Estimated by a model fitted to DFT

We ran ML-r²SCAN+rVV10 on CaCu5-type YCo5(11-21) deposited on rutile-type IrO2(110) and found that its work of separation is 3.37 J/m².